## Ag3Ge5P6 in No. 217, carriers: holes
ML-HSE06 with spin-orbit coupling where it matters, averaged at 300 K, over all directions results
mean hole mass in HSE06: 0.64 mₑ

## SrH11C11O6 in No. 15
ML-HSE06 hybrid DFT results
predicted band gap: 4.09 eV